| formula | symmetry | theory | c-axis electron effective mass [m_e] |
|---|---|---|---|
| C14H8Br2O2 | P2_12_12 | ML-r2SCAN+rVV10 | 6 |